Machine-learning estimates for known or invented materials:

According to ML-DFT-r2SCAN, Ga4Ir3Ru (P3) has an opaque-surface solar absorptance α_sol of 46.5 %.